According to ML-r2SCAN, quasi-harmonic to first order, AcCe₅Nb₅N₁₀ (I4/mmm) has a mean linear thermal expansion at 300 K by r2SCAN of 7.2 10⁻⁶/K.
According to ML-r2SCAN, quasi-harmonic to first order, NaNiGa₂ (Cmcm) has a mean linear thermal expansion at 300 K by r2SCAN of 21.1 10⁻⁶/K.
At the ML-r2SCAN meta-GGA level, LiMgAl3GaAs5 (P-43m) shows a mean linear thermal expansion at 300 K of 6.4 ppm/K.
At the ML-r2SCAN, quasi-harmonic to first order level, CaAl₂O₄ (P1̄) shows a mean linear thermal expansion at 300 K by r2SCAN of 7.4 10⁻⁶/K.
At the ML-r2SCAN meta-GGA level, Sc₂Zn₂O₅ (P4₂/m) shows a mean linear thermal expansion at 300 K of 7.0 ppm/K.
At the ML-r2SCAN+rVV10, quasi-harmonic to first order level, MgLa2O4 (Fd-3m) shows a mean linear thermal expansion at 300 K by r2SCAN of 8.6 10⁻⁶/K.
According to ML-r2SCAN meta-GGA, Sc₄Co₇Ge₆ (Im3̄m) has a mean linear thermal expansion at 300 K of 11.4 ppm/K.
At the ML-r2SCAN+rVV10, quasi-harmonic to first order level, LiC₄ (Immm) shows a mean linear thermal expansion at 300 K by r2SCAN of 19.8 10⁻⁶/K.
According to ML-r2SCAN+U, CuAl₄O₈H₃ (R3̄m) has a mean linear thermal expansion at 300 K of 8.7 ppm/K.
At the ML-r2SCAN meta-GGA level, V₅Se₄ (C2/m) shows a mean linear thermal expansion at 300 K of 12.8 ppm/K.
At the ML-r2SCAN, quasi-harmonic to first order level, Tl₃Y₃PaS₈ (R3̄m) shows a mean linear thermal expansion at 300 K by r2SCAN of 14.2 10⁻⁶/K.
At the ML-r2SCAN, quasi-harmonic to first order level, Sc2Ta3TiFe6B8 (P-62m) shows a mean linear thermal expansion at 300 K by r2SCAN of 6.5 10⁻⁶/K.